Neural-network predictions for known or invented materials

Crystal  Space group  System  Method  Remark  (0/1-) level relative to the valence band maximum [eV]
iron ditelluride  Pnnm, No. 58  Sb-for-Te substitution (Sb_Te)  ML-HSE  further charges may be stable  0.10
YSc₃O₆  Ia3̄, No. 206  Ho-for-Y substitution (Ho_Y)  ML-HSE  further charges may be stable; 4f levels left out  5.33
CsScW₂O₈  P3̄m1, No. 164  Mg-for-Sc substitution (Mg_Sc)  ML-HSE  further charges may be stable  0.78
BaBiSbO6  P-31c  N on O's site  ML-HSE  further charges may be stable  2.42
CaAlTaO₅  C2/c, No. 15  Li-for-Ca substitution (Li_Ca)  ML-r2SCAN with HSE06 band edges  further charges may be stable  1.27
CaZrN₂  R3̄m, No. 166  Al-for-Zr substitution (Al_Zr)  ML-r2SCAN with HSE06 band edges  further charges may be stable  0.06
Cd₂SnSiP₄  I4̄, No. 82  C-for-P substitution (C_P)  ML-HSE  further charges may be stable  0.13
Ca₂TiSnSi₂O₁₀  P1̄, No. 2  Mn-for-Si substitution (Mn_Si)  ML-HSE  further charges may be stable  2.82